Neural-network predictions (not calculations).

[ML-r2SCAN meta-GGA] Sm2MgPoO6 (P21/c): volume = 13 Å³/atom
[ML-r2SCAN meta-GGA] Sc8AsSi3Se4 (R-3m): volume = 21 Å³/atom